Output of a DFT surrogate for possibly hypothetical materials

When Im-3m Nb(111) on P-3m1 CaZn2P2(0001) is calculated with ML-r2SCAN+rVV10 with HSE06 band edges (remark: this method failed a lab check), the n-type SBH is 0.7 eV. We ran ML-r2SCAN+rVV10 with HSE06 band edges on hexagonal C(0001)/trigonal SrMg2As2(0001) (remark: this method failed a lab check) and found that its n-type SBH is 1.9 eV. We ran ML-r2SCAN+rVV10 with HSE06 band edges on cubic La(100)/tetragonal Ba2CaWO6(110) (remark: this method failed a lab check) and found that its n-type SBH is 0.2 eV. We ran ML-r2SCAN+rVV10 with HSE06 band edges on tetragonal NbAs(001)/trigonal ZrSe2(0001) (remark: this method failed a lab check) and found that its n-type SBH is 0.1 eV. We ran ML-r2SCAN+rVV10 with HSE06 band edges on orthorhombic Cu2GeTe3(101)/monoclinic HfZrO4(001) [ferroelectric hafnia (100)], fit 2 (remark: this method failed a lab check) and found that its n-type SBH is 1.6 eV. We ran ML-r2SCAN+rVV10 with HSE06 band edges on Fm-3m Al(110) on F-43m InSb(111)A (remark: this method failed a lab check) and found that its n-type SBH is 0.0 eV. We ran ML-r2SCAN+rVV10 with HSE06 band edges on trigonal PtSe2(0001)/orthorhombic GdGaO3(001) (remark: this method failed a lab check; 4f levels left out) and found that its n-type SBH is 3.5 eV. When hexagonal Hf2S(0001)/monoclinic As2Te3(001) is calculated with ML-r2SCAN+rVV10 with HSE06 band edges (remark: this method failed a lab check), the n-type SBH is 0.1 eV. We ran ML-r2SCAN+rVV10 with HSE06 band edges on cubic Au(110)/cubic ZnAl2O4(110) (remark: this method failed a lab check) and found that its n-type SBH is 2.8 eV. We ran ML-r2SCAN+rVV10 with HSE06 band edges on tetragonal TaO2(100)/rhombohedral Sb2Te3(0001) (remark: this method failed a lab check) and found that its n-type SBH is -0.2 eV. When hexagonal Sr(10-11)/orthorhombic CaB2O4(001) is calculated with ML-r2SCAN+rVV10 with HSE06 band edges (remark: this method failed a lab check), the n-type SBH is 1.2 eV. We ran ML-r2SCAN+rVV10 with HSE06 band edges on hexagonal Lu(10-11)/tetragonal Ga2AsP(001) [zincblende (100)] (remark: this method failed a lab check) and found that its n-type SBH is 0.9 eV. When cubic Cs(100)/tetragonal Bi2OS2(001) is calculated with ML-r2SCAN+rVV10 with HSE06 band edges (remark: this method failed a lab check), the n-type SBH is -0.6 eV. We ran ML-r2SCAN+rVV10 with HSE06 band edges on Fm-3m InTe(111) on R-3m Sb2Te2Se(0001), fit 2 (remark: this method failed a lab check) and found that its n-type SBH is -0.3 eV. We ran ML-r2SCAN+rVV10 with HSE06 band edges on trigonal ZrTe2(0001)/cubic BeSe(110) (remark: this method failed a lab check) and found that its n-type SBH is 1.9 eV. When hexagonal Ti3Se4(11-20)/trigonal La2O2S(0001) is calculated with ML-r2SCAN+rVV10 with HSE06 band edges (remark: this method failed a lab check), the n-type SBH is 1.2 eV. We ran ML-r2SCAN+rVV10 with HSE06 band edges on hexagonal VB2(10-11)/orthorhombic AlGaN2(010) [wurtzite (10-10)] (remark: this method failed a lab check) and found that its n-type SBH is 1.8 eV. When tetragonal Fe2B(001)/cubic AgCl(110) is calculated with ML-r2SCAN+rVV10 with HSE06 band edges (remark: this method failed a lab check), the n-type SBH is 0.6 eV. When hexagonal TaSi2(10-10)/tetragonal Ba2PbO4(001) is calculated with ML-r2SCAN+rVV10 with HSE06 band edges (remark: this method failed a lab check), the n-type SBH is -0.2 eV. When cubic ZrN(100)/cubic NaBr(100) is calculated with ML-r2SCAN+rVV10 with HSE06 band edges (remark: this method failed a lab check), the n-type SBH is 0.3 eV. We ran ML-r2SCAN+rVV10 with HSE06 band edges on orthorhombic PtGe2(010)/cubic ZrO2(111) (remark: this method failed a lab check) and found that its n-type SBH is 1.1 eV. We ran ML-r2SCAN+rVV10 with HSE06 band edges on P63/mmc PdTe(0001) on P-1 HfZrO4(001) [baddeleyite (001)] (remark: this method failed a lab check) and found that its n-type SBH is 2.0 eV. We ran ML-r2SCAN+rVV10 with HSE06 band edges on trigonal Ti2O(01-11)/cubic MgSe(100) (remark: this method failed a lab check) and found that its n-type SBH is -0.1 eV. We ran ML-r2SCAN+rVV10 with HSE06 band edges on cubic LaS(100)/cubic CsBr(100) (remark: this method failed a lab check) and found that its n-type SBH is 0.5 eV. When cubic YSe(100)/tetragonal LaCuOSe(100) is calculated with ML-r2SCAN+rVV10 with HSE06 band edges (remark: this method failed a lab check), the n-type SBH is 0.7 eV. We ran ML-r2SCAN+rVV10 with HSE06 band edges on cubic Pd(110)/monoclinic ScTaO4(010) (remark: this method failed a lab check) and found that its n-type SBH is 2.2 eV. When P63/mmc Tl(10-10) on Ibam SiSe2(110) is calculated with ML-r2SCAN+rVV10 with HSE06 band edges (remark: this method failed a lab check), the n-type SBH is 0.3 eV. We ran ML-r2SCAN+rVV10 with HSE06 band edges on cubic RuAl(110)/tetragonal InGaP2(001) [zincblende (100)] (remark: this method failed a lab check) and found that its n-type SBH is 0.9 eV. When cubic MgAu(100)/monoclinic Ba2Bi2O5(100) is calculated with ML-r2SCAN+rVV10 with HSE06 band edges (remark: this method failed a lab check), the n-type SBH is 0.3 eV. We ran ML-r2SCAN+rVV10 with HSE06 band edges on tetragonal Ti5Te4(110)/orthorhombic BaNb2O6(021) (remark: this method failed a lab check) and found that its n-type SBH is 0.3 eV. When tetragonal FeNi(001)/orthorhombic SrN6(011) is calculated with ML-r2SCAN+rVV10 with HSE06 band edges (remark: this method failed a lab check), the n-type SBH is 2.0 eV. We ran ML-r2SCAN+rVV10 with HSE06 band edges on tetragonal CuAu(001)/tetragonal HfO2(101), fit 3 (remark: this method failed a lab check) and found that its n-type SBH is 2.0 eV.